compound  symmetry  case  method  median phonon lifetime (heat-carrying modes) [ps]
Ba2SrTeO6  No. 15  300 K  ML-r2SCAN meta-GGA  1.24
K3SbSeO3  No. 161  300 K  ML-r2SCAN+rVV10  3.13